Estimated by a model fitted to DFT

RuP2(010) grown on PbClF(001) / estimated r²SCAN+rVV10 / ideal work of separation 0.28 J m-2
Pbam Y4C5(010) on I-42d SiO2(110) / estimated r²SCAN+rVV10 (remark: this method failed a lab check: work of separation) / ideal work of separation 2.23 J m-2